Calculated results with some random noise added

bixbyite In2O3, nearest-neighbor pair of an In vacancy and Ti in place of one In atom by approximate HSE06 (remark: the host may rearrange around Ti_In–v_In(+1)) -> binding energy (positive if they attract) (Ti_In(+1) + v_In(0) → Ti_In–v_In(+1)) 0.92 eV
wurtzite AlN (space group P63mc), Ca-on-Al substitution next to an empty N lattice site by approximate HSE06 -> binding energy (positive if they attract) (Ca_Al(-1) + v_N(-1) → Ca_Al–v_N(-2)) 1.21 eV